Surrogate-model predictions

- 3C-CSi, Si-vacancy-assisted migration of Si-site Nb, charge state +4: ML-estimated r²SCAN migration barrier 5.3 eV